Learned estimates of DFT results for materials that may not exist.

trigonal Mg2PbRb3F9 [No. 164] was studied in ML-r2SCAN meta-GGA, where its valence band DOS mass equals 9.8 m_e.

Within ML-r²SCAN+rVV10, orthorhombic Ce2O5 [No. 63] is found to have a formation energy with SOC of -3.01 eV/atom.

tetragonal ZnLi2GeSe4 [No. 121] was studied in ML-r²SCAN+rVV10 shifted to the HSE06 gap, where its RI at 589 nm (polarization ⊥ c) equals 2.58.

Within ML-r2SCAN meta-GGA, Zr2Fe5B2Sb [P2/m] is found to have a R(633 nm) of 52.9 %.